Surrogate-model predictions

## orthorhombic Na3AgO2(110)/cubic BaSnO3(110) stack
surrogate r²SCAN+rVV10 results
W_sep: 1.3 J m⁻²

## Pm-3m ZrRh3(110) on P-3m1 MgBr2(0001)
surrogate r²SCAN+rVV10 results
remark: this method failed a lab check: work of separation
W_sep: 0.6 J m⁻²

## hexagonal NbSi2(0001)/tetragonal Hf2Si(101) stack
surrogate r²SCAN+rVV10 results
W_sep: 3.6 J m⁻²

## monoclinic Cu2SiS3(010)/triclinic In4Sn3O12(001) stack
surrogate r²SCAN+rVV10 results
W_sep: 1.6 J m⁻²

## tetragonal TbVO4(100)/rhombohedral Cs2O(0001) stack
surrogate r²SCAN+rVV10 results
W_sep: 0.5 J m⁻²

## Pmmn RuB2(110) on Pm-3m SrTiO3(100)
surrogate r²SCAN+rVV10 results
remark: this method failed a lab check: work of separation
W_sep: 1.6 J m⁻²

## Fddd TiSi2(111) on P-6m2 GaSe(0001)
surrogate r²SCAN+rVV10 results
remark: this method failed a lab check: work of separation
W_sep: 0.3 J m⁻²

## tetragonal YSi2(103)/tetragonal TaP(103) stack
surrogate r²SCAN+rVV10 results
W_sep: 2 J m⁻²

## orthorhombic BiTi8O7(010)/cubic Xe(111) stack
surrogate r²SCAN+rVV10 results
remark: this method failed a lab check: work of separation
W_sep: 0.3 J m⁻²

## Cmcm NiB(010) on C2/m AlNbO4(110)
surrogate r²SCAN+rVV10 results
remark: this method failed a lab check: work of separation
W_sep: 0.8 J m⁻²

## monoclinic HfZrO4(001) [ferroelectric hafnia (100)]/tetragonal K2PdCl4(001) stack
surrogate r²SCAN+rVV10 results
W_sep: 0.2 J m⁻²

## Cu3Au(111)/Ti-ended Mn5Si3-type Ti5Si3(0001)
surrogate r²SCAN+rVV10 results
remark: this method has passed no lab check, and failed one on pairs that react
W_sep: 3.7 J m⁻²